Surrogate-model predictions

Fm-3m HfB12 (100) on top of P43212 ZnP2 (001) was studied in ML-estimated r2SCAN+rVV10 (remark: this method failed a lab check: work of separation), where its work per unit area to separate the interface into two free surfaces equals 2.54 J/m2. Within ML-estimated r2SCAN+rVV10, P63/mmc Pr (0001) on top of P63/mmc Ti2AlC (0001) is found to have a work per unit area to separate the interface into two free surfaces of 2.71 J/m2. Within ML-estimated r2SCAN+rVV10, Pm-3m CsPbF3 (110) on top of F-43m GaP (110) is found to have a work per unit area to separate the interface into two free surfaces of 0.53 J/m2. Fm-3m Al(100) on Imma NiFe2O4(100) [spinel (110)] was studied in ML-estimated r2SCAN+rVV10 (remark: this method failed a lab check: work of separation), where its work per unit area to separate the interface into two free surfaces equals 2.35 J/m2. P-3m1 BaMg2Sb2 (0001) on top of Pbcn MgNb2O6 (100) was studied in ML-estimated r2SCAN+rVV10, where its work per unit area to separate the interface into two free surfaces equals 1.55 J/m2. Fm-3m Rh2P (111) on top of P63/mmc Ti2GaN (0001) was studied in ML-estimated r2SCAN+rVV10, where its work per unit area to separate the interface into two free surfaces equals 4.58 J/m2. Fm-3m Rh(110) on Pm-3m BaMoO3(111) was studied in ML-estimated r2SCAN+rVV10, where its work per unit area to separate the interface into two free surfaces equals 3.7 J/m2. Im-3m Nb (110) on top of P4/mmm CuAu (001) was studied in ML-estimated r2SCAN+rVV10, where its work per unit area to separate the interface into two free surfaces equals 3.87 J/m2. Within ML-estimated r2SCAN+rVV10, P-6m2 TaN(10-10) on F-43m TiPtGe(100) (remark: this method failed a lab check: work of separation) is found to have a work per unit area to separate the interface into two free surfaces of 2.56 J/m2. Within ML-estimated r2SCAN+rVV10, Pm-3n W (110) on top of P63/mmc Ti (10-11) is found to have a work per unit area to separate the interface into two free surfaces of 5.38 J/m2. Within ML-estimated r2SCAN+rVV10, Pm-3m MgPd(110) on Fm-3m NaF(100) (remark: this method failed a lab check: work of separation) is found to have a work per unit area to separate the interface into two free surfaces of 0.43 J/m2. Within ML-estimated r2SCAN+rVV10, P21/m HfS3 (001) on top of Fm-3m Cs2PtCl6 (110) is found to have a work per unit area to separate the interface into two free surfaces of 0.17 J/m2. Within ML-estimated r2SCAN+rVV10, Pm-3m CuAu3(100) on Fm-3m Cu(110) is found to have a work per unit area to separate the interface into two free surfaces of 3.22 J/m2. I-42d AgGaSe2(101) on P42/nmc HgI2(001) was studied in ML-estimated r2SCAN+rVV10, where its work per unit area to separate the interface into two free surfaces equals 0.2 J/m2. I41/amd YSi2(103) on P4/mmm CoPt(101) was studied in ML-estimated r2SCAN+rVV10, where its work per unit area to separate the interface into two free surfaces equals 3.27 J/m2. Within ML-estimated r2SCAN+rVV10, I41/amd YPO4 (110) on top of Pnnm OsSb2 (010) is found to have a work per unit area to separate the interface into two free surfaces of 0.33 J/m2.